# A fitted model's guesses (not calculations)

[ML-r²SCAN] TiPtSeSO10 [P63mc]: static εr = 13.3
[ML-r2SCAN+U] BaSrTi2SnO7 [P-42_1m]: average linear thermal expansivity at T = 300 K = 10.6 ×10⁻⁶ K⁻¹
[ML-r2SCAN+rVV10] Ag15Pd2Ir15S32(221) [P2/m]: surface energy = 1.10 J m-2
[ML-r²SCAN] Zn [Fm-3m], dilute Al solute: enthalpy of solution from the pure element = 0.05 eV
[ML-r²SCAN] YSb/ZnSe(110) stack: areal energy density of the interface = -0.63 J m-2
[ML-r2SCAN+U] BaMgFe4O8 [Imm2]: effective mass of electrons = 21.5 m_e
[ML-r2SCAN with HSE06's shift] amorphous Ni47La32Si21 oxynitride with 20% N (remark: a learned potential made the glass; this method failed a lab check): predicted Tauc optical gap = 3.67 eV
[ML-r2SCAN+rVV10 with HSE06 band edges] Mg2SiSe4 [Pnma], Al substituting for Si (remark: further charges may be stable): (0/-) CTL above the VBM = 0.42 eV
[ML-r²SCAN] crystalline Pt3Hf on amorphous HfO2, with 2 O/nm² at the interface (remark: a learned potential made the glass; this method failed a lab check): EWF = 4.71 eV
[ML-r²SCAN] SbZr on amorphous HfO2 (remark: a learned potential made the glass): unrelaxed work of adhesion = 1.53 J m-2
[ML-r²SCAN] SiO2/HfO2 (amorphous, oxide dipole layer with Ra/Sc = 50/50, Ra + Sc dose: 10.9×10¹⁴ atoms/cm²) (remark: a learned potential made the glass; this method failed a lab check; the HfO2 is largely crystalline): Vt shift = -0.701 V
[ML-r²SCAN] amorphous boron silicon calcium oxide (Si/(B+Si+Ca) = 0.24, Ca/(B+Si+Ca) = 0.15) (remark: a learned potential made the glass): DC dielectric constant = 5.19